Q: What does ML-DFT (r2SCAN) give for NiAu2SnS4 in I-4m2?
A: The product of bulk resistivity and mean free path (ρ_0λ) along the optimal axis is 166 ×10⁻¹⁶ Ω m².

Q: What does ML-r2SCAN+rVV10 give for YI5Cl6 in P-1?
A: The predicted minimum vertical band gap in the presence of SOC is 1.45 eV.